Estimated by a model fitted to DFT

Calculations on I4/mmm TiH2(101) on P-1 Fe3Al2Si3(001) with surrogate r2SCAN+rVV10 (remark: this method failed a lab check: work of separation) yield a work of separation of 2.52 J/m².
Calculations on Pbcn W2C(101) on P-3m1 Li2CeN2(0001) with surrogate r2SCAN+rVV10 (remark: this method failed a lab check: work of separation) yield a work of separation of 2.24 J/m².
With surrogate r2SCAN+rVV10, we obtain for Pt(111) in contact with LiF(001) (remark: this method failed a lab check: a work of adhesion's change between two substrates) a work of separation of 0.51 J/m².
With surrogate r2SCAN+rVV10, we obtain for cubic Fe(100)/cubic NaBr(100) (remark: this method failed a lab check: work of separation) a work of separation of 0.41 J/m².
With surrogate r2SCAN+rVV10, we obtain for hexagonal Mo$_2$GaC(0001)/cubic ThN(100) a work of separation of 2.98 J/m².
Calculations on La(001) on B-ended Mo2B(001) (CuAl2 structure) with surrogate r2SCAN+rVV10 (remark: this method has passed no lab check, and failed one on pairs that react) yield a work of separation of 2.94 J/m².
With surrogate r2SCAN+rVV10, we obtain for orthorhombic Rh$_2$O$_3$(001)/cubic RbI(110) a work of separation of 1.02 J/m².
Calculations on cubic LaRu$_2$(111)/L12 NbRh$_3$(110) with surrogate r2SCAN+rVV10 yield a work of separation of 3.48 J/m².
With surrogate r2SCAN+rVV10, we obtain for I4/mmm ZrAl3(001) on Cmcm TaB(010) a work of separation of 4.07 J/m².
Calculations on rhombohedral Sr$_2$NBr(10$\bar{1}$4)/chalcopyrite AgGaTe$_2$(110) with surrogate r2SCAN+rVV10 yield a work of separation of 0.68 J/m².
Calculations on P-3m1 SiTe2(0001) on I41md TaP(001) with surrogate r2SCAN+rVV10 yield a work of separation of 3.47 J/m².
Calculations on Hf(0001) on TiAl-ended Ti3AlN(001) (antiperovskite structure) with surrogate r2SCAN+rVV10 (remark: this method has passed no lab check, and failed one on pairs that react) yield a work of separation of 3.55 J/m².
With surrogate r2SCAN+rVV10, we obtain for Pnma Ca3AsN(100) on P42/m PdS(110) a work of separation of 1.35 J/m².
Calculations on Be(0001) in contact with Bi$_2$O$_3$(010) with surrogate r2SCAN+rVV10 (remark: this method failed a lab check: a work of adhesion's change between two substrates) yield a work of separation of 1.19 J/m².
With surrogate r2SCAN+rVV10, we obtain for hexagonal Co(10$\bar{1}$1)/tetragonal Sn(100) a work of separation of 2.73 J/m².
Calculations on body-centered cubic K(100)/cubic ZnSe(110) with surrogate r2SCAN+rVV10 (remark: this method failed a lab check: work of separation) yield a work of separation of 0.66 J/m².